Crystal, Space group, Method, Predicted Eg [eV]
Ca3Ga3Si2TaO14, "P321, #150", ML-HSE06, 5.90
CdK4OF4, "I4/mmm, #139", ML-DD-r2SCANH with spin-orbit coupling, 4.00
SnPb3Te4, "P4/mmm, #123", ML-HSE06, 0.62
GeB4Se4, "I-4, #82", ML-DD-r2SCANH with spin-orbit coupling, 2.19
WZr2O7, "P1, #1", ML-HSE06, 3.75
C9H7BN10, P-1, ML-HSE06, 4.34
C8H14O10P2, "P21, #4", ML-HSE06, 6.53
Ti4P2W4O25, "Pnma, #62", ML-GW (G₀W₀@r2SCAN), 4.62
VAs3, "Pnma, #62", ML-HSE06, 0.00
C8H11NO3S2, "P-1, #2", ML-HSE06, 3.73
CrCa3S5, "P63/mcm, #193", ML-HSE06, 0.00
CsSi5As2Pd3, C2/m, ML-HSE06, 0.00
Ga2CaP2, "P-6, #174", ML-G0W0 with spin-orbit coupling, 1.18
ScY2Te4, Cmcm, ML-HSE06, 0.00
IrLi2F6, "P1, #1", ML-HSE06, 2.25
C14H18Br2HgN2, "P-1, #2", ML-HSE06, 3.71